Estimates for ideal, clean interfaces

| formula | functional | remark | work of separation [J/m²] |
|---|---|---|---|
| La(111) on CeO2(110) (fluorite structure) | ML-r2SCAN+rVV10 | this method failed a lab check: a work of adhesion's change between two substrates | 2.62 |
| Pnma Ni2Si(100) on I41/amd TiO2(101) | ML-r2SCAN+rVV10 | this method failed a lab check: work of separation | 1.21 |
| InGaO₃(0001) [P6₃/mmc] grown on InF₃(011̄2) [R3̄c] | ML-r2SCAN+rVV10 | - | 1.41 |
| TaGe₂(101̄0) [P6₂22] grown on La₂SiO₅(100) [P2₁/c] | ML-r2SCAN+rVV10 | this method failed a lab check: work of separation | 1.4 |